None of the values below was calculated or measured; each is a machine-learned estimate of what the named method would yield. Some random noise has been added.

Going by ML-DFT (r2SCAN), the interface segregation energy (referenced to the dopant inside the semiconductor, negative if the best interface site attracts it) for a substitutional magnesium atom at the Ag3Sb/Si(111) interface (remark: an idealized interface) should be -1.7 eV.
Applied to Bi(0001) bonded to MoSi2(110) (molybdenum disilicide structure) with chromium impurities at 7.3e14 cm⁻² in between (remark: not checked against measurements), ML-DFT (r2SCAN) gives the relaxed work of separation as 2.0 J/m2.
The ML-DFT (r2SCAN) data give the interfacial segregation energy for interstitial fluorine at the interface of GdSi (FeB type) on Ge(001) (remark: an idealized interface) as -4.2 eV.
We report the ML-DFT (r2SCAN) relaxed separation work (lower of the values for leaving the impurity on the film or on the substrate) for the Pd(111)/RuO2(110) (rutile structure) boundary decorated with 3.8 manganese atoms per square nanometre (remark: not checked against measurements) as 1.62 J/m2.
Within the ML-hybrid DFT (HSE06) approximation, the incremental interstitial binding energy for the defect in diamond-cubic germanium made by adding interstitial nickel to the vacancy-dopant cluster Se2V (remark: all defects neutral) takes the value 2.6 eV.
